Estimates for ideal, clean interfaces

crystal & theory & remark & W$_{sep}$ [J m⁻²] \\
\hline
Co$_2$MnSi (110) on Bi$_2$In$_4$S$_9$ (001) & ML-predicted r2SCAN+rVV10 & this method failed a lab check: work of separation & 1.75 \\